Surrogate-model predictions

The C-Be pair (C_N–Be_i) in β-Si3N4 was studied in ML-estimated DFT-HSE06 (remark: shallow levels aren't counted), where its trap level E_t − E_v (−1/+1) equals 4.4 eV. Within ML-estimated DFT-HSE06, S on Si's site next to interstitial Co in diamond cubic Si in Fd-3m (remark: shallow levels aren't counted) is found to have a trap depth E_c − E_t (0/+1) of 0.13 eV. Al on Hf's site next to Cu on Hf's site in HfZrO4 in Pc (an ordered alloy) was studied in ML-DFT-HSE06, where its binding energy E_b (neutral pair from neutral constituents, energy released on pairing) equals 1.32 eV. Within ML-DFT-HSE06, the Be-Cl pair (Be_Si–Cl_Si) in 4H-SiC (remark: shallow levels aren't counted) is found to have a trap level E_t − E_v (−2/−1) of 2.94 eV.